Surrogate-model predictions

Formula  Space group  Case  Method  Remark  Result
HfO2  Pca21  vacancy of O next to interstitial N  ML-HSE06  shallow levels aren't counted  (3-/-) thermodynamic transition level below the conduction band edge 0.54 eV
beta-gallium(III) oxide  -  C-vacancy pair (C_O–V_Ga)  estimated HSE06  shallow levels aren't counted  (3-/-) thermodynamic transition level below the conduction band edge 0.11 eV
alpha-tin monoxide  P4/nmm  Ga-Cl pair (Ga_Sn–Cl_i)  ML-predicted HSE06  shallow levels aren't counted  (0/+) thermodynamic transition level below the conduction band edge 0.59 eV
rutile titanium dioxide  P42/mnm  As-vacancy pair (As_Ti–V_Ti)  ML-HSE06  shallow levels aren't counted  (3-/+) thermodynamic transition level below the conduction band edge 2.36 eV
tungstenite (tungsten disulfide)  P63/mmc  Mo-Si pair (Mo_W–Si_W)  ML-HSE06  shallow levels aren't counted  (2-/-) thermodynamic transition level below the conduction band edge 0.72 eV
corundum (aluminum oxide)  -  Sn-Ti pair (Sn_Al–Ti_Al)  estimated HSE06  shallow levels aren't counted  (+/2+) thermodynamic transition level below the conduction band edge 4.53 eV
4H-silicon carbide  -  As-Cr pair (As_C–Cr_Si)  ML-estimated HSE06  shallow levels aren't counted  (+/2+) thermodynamic transition level below the conduction band edge 3.06 eV
beta-silicon nitride  -  C-In pair (C_N–In_Si)  ML-HSE06  shallow levels aren't counted  (2-/-) thermodynamic transition level below the conduction band edge 2.67 eV